* CaCdO2 [R-3m]: ML-DFT (r2SCAN) specific heat capacity at constant volume cV (T = 298 K) 0.465 J/(g K)